Values estimated by a neural network for real and hypothetical materials (not first-principles results):

1. amorphous La0.41Hf0.31Zr0.15Si0.13O1.795: ML-r²SCAN+rVV10 (remark: a learned potential made the glass) Young's modulus 101 GPa
2. amorphous H0.45C0.35Si0.2 (density 2.515 g/cm³): ML-r²SCAN+rVV10 (remark: a learned potential made the glass) Young's modulus 219 GPa
3. amorphous Zr83Ti17 oxide: ML-r²SCAN+rVV10 (remark: a learned potential made the glass) Young's modulus 139 GPa
4. amorphous Zn0.57Te0.31Sn0.12O1.43: ML-r²SCAN+rVV10 (remark: a learned potential made the glass) Young's modulus 73 GPa
5. amorphous Hf66Ti34 oxide: ML-r²SCAN+rVV10 (remark: a learned potential made the glass) Young's modulus 142 GPa
6. amorphous As48S23Sb10Te19: ML-r²SCAN+rVV10 (remark: a learned potential made the glass) Young's modulus 20.7 GPa
7. amorphous As23Pb6Sn11Te60: ML-r²SCAN+rVV10 (remark: a learned potential made the glass) Young's modulus 21.5 GPa
8. amorphous Hf0.48Al0.26Si0.19Ta0.07O1.905: ML-r²SCAN+rVV10 (remark: a learned potential made the glass) Young's modulus 125 GPa
9. amorphous In57Se28Ti15: ML-r²SCAN+rVV10 (remark: a learned potential made the glass) Young's modulus 42.6 GPa
10. amorphous Te88Hf12 oxide: ML-r²SCAN+rVV10 (remark: a learned potential made the glass) Young's modulus 50.1 GPa
11. amorphous As30Sb17In23Se30: ML-r²SCAN+rVV10 (remark: a learned potential made the glass) Young's modulus 34.1 GPa
12. As25Ni65Sb10 glass: ML-r²SCAN+rVV10 (remark: a learned potential made the glass) Young's modulus 80 GPa
13. Si24W76 glass: ML-r²SCAN+rVV10 (remark: a learned potential made the glass) Young's modulus 232 GPa
14. amorphous Si39Al34Ni27 oxynitride with 24% N: ML-r²SCAN+rVV10 (remark: a learned potential made the glass) Young's modulus 130 GPa
15. amorphous Ge12Se13Si7Te68: ML-r²SCAN+rVV10 (remark: a learned potential made the glass) Young's modulus 17.9 GPa
16. amorphous La0.75Lu0.25OxNy (N/(N+O) = 0.33): ML-r²SCAN+rVV10 (remark: a learned potential made the glass) Young's modulus 75 GPa